# Estimates from a network trained on simulations for real and hypothetical materials

When a VNi/a-HfO2 stack is calculated with ML-r²SCAN (remark: a learned potential made the glass), the unrelaxed work of separation is 2.87 J/m².

When BiSbO2S (P-1) is calculated with ML-r²SCAN (remark: without LO-TO splitting), the top optical phonon is 578 cm⁻¹.

We ran an ML model of the study of a defect (r²SCAN, against HSE06's band edges) on a substitutional C impurity at the N site in Zn3BN3 (P4/mmm) (remark: further charges may be stable) and found that its defect's formation energy in mid-gap, under the growth that favours it is 1.45 eV.

When Ra3SrCl4F4 (P4mm) is calculated with ML-HSE06, the predicted band gap is 6.76 eV.

We ran ML-HSE06 on ZrCdSnAs2O9 (R3m) and found that its predicted band gap is 4.42 eV.

When AlGaAs (25% Al)/GaAsP (6.25% P), coherently strained to (110)-oriented In0.375Al0.3125Ga0.3125P is calculated with ML-HSE06 + SOC (remark: this method failed a lab check), the hole barrier from the first layer into the second is -0.10 eV.

We ran ML-r²SCAN with HSE06 band edges on a substitutional Pb impurity at the Si site in ZnGeSiO5 (C2/c) (in the growth environment that most promotes this defect) (remark: further charges may be stable) and found that its formation energy with Fermi level in mid gap is 2.77 eV.

When Sb on the P site in Ca2SbP3 (Cmc21) is calculated with ML-HSE06 (remark: further charges may be stable), the transition level above valence band (+1/0) is 0.26 eV.

We ran ML-r²SCAN on iron hafnium sulfide (FeHfS2) (P-6m2) and found that its resistivity at 300 K is 86 μΩ cm.

We ran ML-r²SCAN+rVV10 on stannite-type Cu2CdGeTe4(001) deposited on rhombohedral AgScO2(01-12), coincidence cell 2 (remark: this method failed a lab check) and found that its work of separation is 0.58 J/m².

When amorphous Sn63Ge24Zn13 oxide is calculated with ML-r²SCAN+rVV10 (remark: a learned potential made the glass), the formation energy is -1.70 eV/atom.

We ran ML-r²SCAN+U on FeSbO4 (I-4m2) (remark: without LO-TO splitting) and found that its top optical phonon is 769 cm⁻¹.